amorphous Hf81Si19 oxide | ML-r²SCAN with HSE06's shift (remark: a learned potential made the glass; this method failed a lab check) | predicted Tauc band gap: 5.64 eV
amorphous Al71Mg19Y10 oxide | ML-r²SCAN with HSE06's shift (remark: a learned potential made the glass; this method failed a lab check) | predicted Tauc band gap: 5.50 eV
amorphous Sb22As10Se68 | ML-r²SCAN with HSE06's shift (remark: a learned potential made the glass; this method failed a lab check) | predicted Tauc band gap: 1.30 eV
a-(HfO2)0.718(B2O3)0.205(Ta2O5)0.077 | ML-r²SCAN with HSE06's shift (remark: a learned potential made the glass; this method failed a lab check) | predicted Tauc band gap: 5.19 eV
a-Al0.55Hf0.45O1.32N0.27 | ML-r²SCAN with HSE06's shift (remark: a learned potential made the glass; this method failed a lab check) | predicted Tauc band gap: 4.46 eV
a-(Al2O3)0.483(P2O5)0.183(MgO)0.333 | ML-r²SCAN with HSE06's shift (remark: a learned potential made the glass; this method failed a lab check) | predicted Tauc band gap: 6.00 eV
amorphous Ca52Hf48 oxide | ML-r²SCAN with HSE06's shift (remark: a learned potential made the glass; this method failed a lab check) | predicted Tauc band gap: 5.46 eV
amorphous Se20Te80 | ML-r²SCAN with HSE06's shift (remark: a learned potential made the glass; this method failed a lab check) | predicted Tauc band gap: 0.54 eV
a-Sb9Te70S21 | ML-r²SCAN with HSE06's shift (remark: a learned potential made the glass; this method failed a lab check) | predicted Tauc band gap: 0.57 eV
a-Ge10Sb28Se50S12 | ML-r²SCAN with HSE06's shift (remark: a learned potential made the glass; this method failed a lab check) | predicted Tauc band gap: 1.64 eV
a-(SiO2)0.696(B2O3)0.18(Al2O3)0.062(BaO)0.062 | ML-r²SCAN with HSE06's shift (remark: a learned potential made the glass; this method failed a lab check) | predicted Tauc band gap: 7.26 eV
amorphous Ni73Ti27 oxide | ML-r²SCAN with HSE06's shift (remark: a learned potential made the glass; this method failed a lab check) | predicted Tauc band gap: 3.99 eV
amorphous Al89Sn11 oxynitride with 46% N | ML-r²SCAN with HSE06's shift (remark: a learned potential made the glass; this method failed a lab check) | predicted Tauc band gap: 3.50 eV
a-Al0.73Sc0.16Zr0.11O0.384N0.78 | ML-r²SCAN with HSE06's shift (remark: a learned potential made the glass; this method failed a lab check) | predicted Tauc band gap: 3.71 eV
a-Ge13Se42S45 | ML-r²SCAN with HSE06's shift (remark: a learned potential made the glass; this method failed a lab check) | predicted Tauc band gap: 1.94 eV
amorphous Si36Hf31Nb25Y8 oxide | ML-r²SCAN with HSE06's shift (remark: a learned potential made the glass; this method failed a lab check) | predicted Tauc band gap: 4.60 eV
a-(SnO2)0.606(Nb2O5)0.29(WO3)0.103 | ML-r²SCAN with HSE06's shift (remark: a learned potential made the glass; this method failed a lab check) | predicted Tauc band gap: 3.89 eV
amorphous B72Ba17Y11 oxynitride with 43% N | ML-r²SCAN with HSE06's shift (remark: a learned potential made the glass; this method failed a lab check) | predicted Tauc band gap: 4.52 eV
a-W0.56Zr0.2Al0.18Ba0.06O1.522N0.592 | ML-r²SCAN with HSE06's shift (remark: a learned potential made the glass; this method failed a lab check) | predicted Tauc band gap: 3.38 eV
amorphous Al53B47 oxynitride with 10% N | ML-r²SCAN with HSE06's shift (remark: a learned potential made the glass; this method failed a lab check) | predicted Tauc band gap: 6.01 eV
a-(GeO2)0.739(Ta2O5)0.087(TiO2)0.174 | ML-r²SCAN with HSE06's shift (remark: a learned potential made the glass; this method failed a lab check) | predicted Tauc band gap: 4.85 eV
a-Si5Te86Se9 | ML-r²SCAN with HSE06's shift (remark: a learned potential made the glass; this method failed a lab check) | predicted Tauc band gap: 0.56 eV
amorphous Si78Mg17P5 oxide | ML-r²SCAN with HSE06's shift (remark: a learned potential made the glass; this method failed a lab check) | predicted Tauc band gap: 6.88 eV
a-Sb39S61 | ML-r²SCAN with HSE06's shift (remark: a learned potential made the glass; this method failed a lab check) | predicted Tauc band gap: 1.86 eV